{"formula": "nickel(II) perchlorate", "sg": "R-3, no. 148", "xc": "ML-r²SCAN+rVV10", "modulus of elasticity in shear [GPa]": 21.6}
{"formula": "ScNb6C2", "sg": "R-3m, no. 166", "xc": "ML-DFT-r2SCAN", "modulus of elasticity in shear [GPa]": 60}